Q: What does ML-r²SCAN give for Rh2HoGe (I4/mmm, #139)?
A: The modulus of elasticity in shear is 56 GPa.